ML-r2SCAN+rVV10 gives a (101) slab of orthorhombic inverse perovskite Sr₃SiO an ionization potential of 2.40 eV.
ML-r2SCAN gives a (110) slab of cubic Zn₂₆HgO₂₇ (#216) an ionization potential of 6.07 eV.
ML-r2SCAN gives a (130) slab of orthorhombic Re₂Te₇ (#36) an ionization potential of 4.76 eV.
ML-r2SCAN+U gives a (101) slab of rhombohedral NaCrF₆ (#148) an ionization potential of 8.73 eV.
ML-r2SCAN predicts that a (100) slab of orthorhombic Li₂S·5H₂O (#63) has an ionization potential of 4.83 eV.
ML-r2SCAN+rVV10 gives a (101̄4) slab of rhombohedral CsTmTe₂ (#166) (remark: 4f levels left out) an ionization potential of 4.40 eV.
ML-r2SCAN gives a (112̄0) slab of rhombohedral CdAlAsS (#160) an ionization potential of 5.82 eV.
ML-r2SCAN predicts that a (010) slab of orthorhombic ZrPbS₄ (#36) has an ionization potential of 5.64 eV.
ML-r2SCAN gives a (112̄0) slab of rhombohedral CaHgO₂ (#166) an ionization potential of 5.16 eV.
ML-r2SCAN+rVV10 gives a (013) slab of orthorhombic Ba₃Ge₄Te (#62) an ionization potential of 3.33 eV.
ML-r2SCAN predicts that a (100) slab of cubic CaS (#225) has an ionization potential of 5.07 eV.
ML-r2SCAN gives a (0001) slab of trigonal RaPtTeO₆ (#149) an ionization potential of 3.04 eV.
ML-r2SCAN+rVV10 predicts that the (010) surface of Cs3InSbP (Ima2) has an ionization potential of 2.00 eV.
ML-r2SCAN predicts that a (0001) slab of trigonal Y₆MnGe₂S₁₄ (#143) has an ionization potential of 5.21 eV.
ML-r2SCAN+U predicts that a (101) slab of monoclinic Mg₂Ni₃O₅ (#12) has an ionization potential of 4.99 eV.
ML-r2SCAN+rVV10 predicts that a (101) slab of triclinic CaBeSi₂S₆ (#1) has an ionization potential of 6.15 eV.
ML-r2SCAN gives the (001) surface of Be2YO2(ScO3) (Imma) an ionization potential of 5.91 eV.
ML-r2SCAN+U+rVV10 predicts that a (100) slab of monoclinic Rb₂Lu₂Ti₃S₁₀ (#15) has an ionization potential of 4.12 eV.
ML-r2SCAN predicts that a (101) slab of tetragonal NaVN₂ (#122) has an ionization potential of 3.78 eV.
ML-r2SCAN+rVV10 predicts that a (101) slab of orthorhombic CaSbS₂Br (#62) has an ionization potential of 5.93 eV.
ML-r2SCAN predicts that a (001) slab of monoclinic Sr₂Pr₃Nb₃O₁₄ (#5) (remark: 4f levels left out) has an ionization potential of 5.54 eV.
ML-r2SCAN predicts that a (301) slab of tetragonal Zn₄SrS₅ (#139) has an ionization potential of 5.22 eV.
ML-r2SCAN predicts that a (101̄) slab of monoclinic Pb₂VRhO₆ (#12) has an ionization potential of 4.80 eV.
ML-r2SCAN predicts that the (10-14) surface of MgCr2HfS6 (R3) has an ionization potential of 5.96 eV.
ML-r2SCAN predicts that the (010) surface of NaTl3S5 (Pbam) has an ionization potential of 5.18 eV.
ML-r2SCAN gives a (100) slab of cubic RuS₂ (#205) an ionization potential of 5.12 eV.
ML-r2SCAN+rVV10 gives the (010) surface of AgC2N3 (P21/m) an ionization potential of 6.25 eV.
ML-r2SCAN gives a (110) slab of cubic Ba₄Al₆O₁₂Se (#217) an ionization potential of 3.72 eV.
ML-r2SCAN+rVV10 predicts that the (001) surface of La2Sn2O5 (P42/m) has an ionization potential of 4.81 eV.
ML-r2SCAN predicts that a (011) slab of monoclinic Pr₇ScNb₈O₃₂ (#4) (remark: 4f levels left out) has an ionization potential of 6.45 eV.
ML-r2SCAN predicts that the (100) surface of Sr3BiN (Pm-3m) has an ionization potential of 2.23 eV.
ML-r2SCAN predicts that a (311) slab of orthorhombic Na₂ZnH₂O (#36) has an ionization potential of 4.31 eV.